Machine-learning estimates, not calculations

Q: What does estimated r2SCAN+rVV10 give for the WTe2(001)/PbSe(100) interface (remark: this method failed a lab check: work of separation)?
A: The W_sep is 0.3 J/m2.

Task: estimate the estimated r2SCAN+rVV10 result for the TaIr3(111)/NbPd3(001) interface.
Answer: W_sep 5.4 J/m2